Estimates, from a fitted model

compound | ML-estimated total thermal conductivity [W/(m K)]
LaPS2O: 1.76
tetragonal SrNaSb2 (strontium sodium antimonide) (P4/nmm, no. 129): 2.96
RbSrCl3 (rubidium strontium chloride): 1.29
Mn3Ti2Te6 (manganese titanium telluride): 1.45
Tl3SbSe4: 0.360
NaCuVO4 (sodium copper vanadium oxide): 2.54
monoclinic Cu3GaP7 (copper gallium phosphide) (P21/m, no. 11): 3.55
RbTlF4 (rubidium thallium fluoride): 1.36
Gd2.99Pb0.01Fe5O12 (gadolinium lead iron oxide): 4.58
Hg0.82Cd0.18Te (F-43m): 0.99
CoPSe3: 5.2
SmTe2Au: 0.93
Sn0.21Ca0.79S (tin calcium sulfide): 2.04
BaYb4Se7 (barium ytterbium selenide): 0.93
Dy0.1B1.9O3: 6.0
GdTiP (gadolinium titanium phosphide): 9.4
HoN0.9Sb0.1: 3.82
Tl0.015Cu0.735Ag0.2InTe2: 1.74
Ca3P14 (calcium phosphide): 3.34
Sr0.61Cu0.39Ti2O5: 2.23
Rb3SrSn2BAs4: 0.87
LiSi4P12: 5.2
Ba3Er2S7: 1.26
SrBiO2F: 1.55